In place of calculations or measurements, all entries below give a machine-learned model's estimate of what the named method would yield. Some random noise has been added.

Based on ML-HSE06, the pairing energy (isolated neutral defects minus neutral pair, positive if bound) for the nearest-neighbour configuration of substitutional Sb on the As site and Au on the B sublattice in BAs is estimated at about 0.6 eV.
When zinc-blende CdTe with C at an interstitial site sitting right next to one Al atom in place of a host Cd atom (remark: all defects neutral) is treated with ML-HSE06, the defect-pair binding energy is 1.9 eV.
With ML-HSE06, the binding energy (energy released when two neutral defects form a neutral pair) for a single O interstitial and a substitutional Cu atom side by side in diamond is 2.5 eV.
Within the ML-HSE06 approximation, the binding energy (cost of moving the two defects far apart, all species neutral) for Se substituting for O paired with the Na interstitial at nearest-neighbour distance in bixbyite Sc2O3 takes the value -0.02 eV.
The complex binding energy (sum of the two neutral formation energies minus that of the neutral pair) for the 1NN complex of interstitial Cr with Zr at an interstitial site in InP (F-43m), according to ML-HSE06, is 0.9 eV.
For the binding energy (energy released when two neutral defects form a neutral pair) of interstitial Pt captured by the V_Mg defect in MgO (Fm-3m), ML-HSE06 yields about 7.7 eV.
The table lists the ML-HSE06 neutral complex binding energy for a complex of a single Ag interstitial and the B-on-Sc substitution at nearest-neighbour separation in bixbyite Sc2O3 as 2.43 eV.
For a single Bi atom replacing O as a nearest neighbour of substitutional Bi on the O site in hexagonal La2O3, the ML-HSE06 binding energy (cost of moving the two defects far apart, all species neutral) is about 1.7 eV.
In the ML-HSE06 description of a defect pair in fluorite CeO2 with the Sn-on-Ce substitution next to the Sc interstitial, the association energy (energy released on pairing, with all species neutral) is about 1.51 eV.
We consider one Na atom in an interstitial position with Ti substituting for Si as its nearest neighbour in 3C-SiC, for which the ML-HSE06 neutral-state binding energy is 0.5 eV.
Evaluating the defect binding energy (pair and separate parts all uncharged, positive means bound) for substitutional P on the C site in the first coordination shell of Na occupying one Si site in SiC (P63mc) with ML-HSE06 gives 3.18 eV.
For a complex of an extra Au atom between lattice sites and substitutional Ta on the Ge site at nearest-neighbour separation in rutile GeO2, the neutral-state binding energy at the ML-HSE06 level of theory is 2.2 eV.
Checked the ML-HSE06 neutral-pair binding energy for H occupying one O site directly beside one Re atom in place of a host Hf atom in monoclinic HfO2 and got 0.3 eV.
The ML-HSE06 number for the neutral complex binding energy of the nearest-neighbour configuration of the Ti_i defect and substitutional Se in C (Fd-3m) is 1.4 eV.
